About these data: all values are estimated by a machine-learned model of the named method and are neither calculated nor measured. Some random noise has been added.

Turning to the Al interstitial sitting between the Na (bcc) film and the Ge(111) surface (remark: an idealized interface), the surrogate r2SCAN segregation energy (dopant energy at the best interface site minus that inside the semiconductor) amounts to -3.29 eV.
The value we adopt for the surrogate r2SCAN interface segregation energy of an interstitial B atom located at the Si(100)/Y<sub>0.8</sub>Al<sub>0.2</sub>O<sub>1.5</sub> boundary (remark: an idealized interface; a learned potential made the glass) is about -2.5 eV.
The surrogate r2SCAN segregation energy per atom (most stable interface position minus a position inside the semiconductor) for Zr (hcp) on Ge(100) with one Na atom in an interstitial position at the interface (remark: an idealized interface) is -1.74 eV.
According to surrogate r2SCAN, the segregation energy per dopant atom for an extra Sc atom between lattice sites at the junction of Al<sub>2</sub>O<sub>3</sub> and Si(100) (remark: an idealized interface; a learned potential made the glass) equals about -3.1 eV.
The surrogate r2SCAN prediction for the dopant segregation energy (best interface site relative to the semiconductor interior, negative if the interface is preferred) of Bi on a host lattice site where ZrMo<sub>2</sub> (relaxed from COD 1522745) meets Si(100) (remark: an idealized interface) is -2.1 eV.
When an extra F atom between lattice sites at the Si(100) face beneath a layer of Sc<sub>0.6</sub>La<sub>0.4</sub>O<sub>1.5</sub> (remark: an idealized interface; a learned potential made the glass) is treated with surrogate r2SCAN, the segregation energy (energy change on moving the dopant from inside the semiconductor to its most stable interface site) is -1.8 eV.
With the surrogate r2SCAN functional, the dopant segregation energy for one C atom in an interstitial position located at the Si(100)/YSe boundary (remark: an idealized interface) works out to about -2.0 eV.
In surrogate r2SCAN, the bulk-to-interface segregation energy associated with substitutional Al on the Si site at the V<sub>3</sub>Ge (relaxed from COD 1538974)/Si(100) interface (remark: an idealized interface) is -1.8 eV.
Going by surrogate r2SCAN, the dopant segregation energy (positive if the dopant prefers the semiconductor interior to every interface site) for the Sc/Ge(111) interface with an interstitial N atom (remark: an idealized interface) should be about -4.7 eV.
Applied to the Ag_i defect at the interface between Hf<sub>3</sub>Ge<sub>2</sub> and Ge(110) (remark: an idealized interface), surrogate r2SCAN gives the segregation energy (negative when the best interface site is more stable than a site inside the semiconductor) as -1.7 eV.
We consider substitutional Zn at the buried interface of YSe-covered SiGe(100) (remark: an idealized interface), for which the surrogate r2SCAN segregation energy (energy change on moving the dopant from inside the semiconductor to its most stable interface site) is -0.2 eV.
The table lists the surrogate r2SCAN interface segregation energy (lowest-energy interface site minus semiconductor bulk site) for Pd on Si(111) with substitutional Sb at the interface (remark: an idealized interface) as about -0.76 eV.
According to surrogate r2SCAN, the segregation energy (negative when the best interface site is more stable than a site inside the semiconductor) for In on a host lattice site at the interface of HfGe on SiGe(100) (remark: an idealized interface) equals -0.3 eV.
If surrogate r2SCAN is used for a single Sc interstitial at the buried interface of Ga<sub>0.7</sub>La<sub>0.3</sub>O<sub>1.5</sub>-covered Si(100) (remark: an idealized interface; a learned potential made the glass), the resulting dopant segregation energy (best interface site relative to the semiconductor interior, negative if the interface is preferred) is -4.4 eV.
